Li3C2I (R3m, #160); ML-G0W0 with spin-orbit coupling; estimated band gap 4.8 eV
NaYSe2O8 (I-4, #82); ML-HSE06; estimated band gap 5.5 eV
C16H12F2OCr (P2_1, #4); ML-HSE06; estimated band gap 3.7 eV
Ga12Mn3La6Se8S6 (P1, #1); ML-HSE06; estimated band gap 0.5 eV
SnSiSe3 (P21/c); ML-HSE06; estimated band gap 2.0 eV
ZnMgAs4 (C2, #5); ML-HSE06; estimated band gap 1.4 eV
SnZr3Se4 (C2, #5); ML-HSE06; estimated band gap 0.0 eV
Hf2SiN (P6_3/mmc, #194); ML-HSE06; estimated band gap 0.0 eV
MnGaSr2AsO3 (P4/nmm, #129); ML-HSE06; estimated band gap 0.9 eV
Ti7GeO16 (P2221); ML-HSE06; estimated band gap 4.0 eV
Sn2GaScMg4B2O14 (Pca2_1, #29); ML-HSE06; estimated band gap 4.8 eV
ThSBr2 (Cmm2, #35); ML-HSE06; estimated band gap 3.8 eV
In3NaSe5 (C2/m, #12); ML-HSE06; estimated band gap 1.5 eV
W3IrZnO12 (R-3, #148); ML-HSE06; estimated band gap 1.6 eV
Ca4AlTi3Si4O19F (P-1); ML-HSE06; estimated band gap 4.8 eV
Co3Mn2GeO6 (P2, #3); ML-HSE06; estimated band gap 2.1 eV
P3H10C10N (C2); ML-HSE06; estimated band gap 3.8 eV
Sr4Ca11CuO16 (P-43m); ML-HSE06; estimated band gap 3.0 eV
CsSbHSe3 (P4mm, #99); ML-HSE06; estimated band gap 1.4 eV
TcY2Ba3O9 (P-3m1, #164); ML-HSE06; estimated band gap 1.3 eV
Zn3CdS4 (P3m1, #156); ML-HSE06; estimated band gap 2.7 eV
AlNOF6 (P21); ML-HSE06; estimated band gap 5.3 eV
HfPbO4 (P-1, #2); ML-HSE06; estimated band gap 2.5 eV
Ti2PdAs2 (P4/mbm); ML-HSE06; estimated band gap 0.0 eV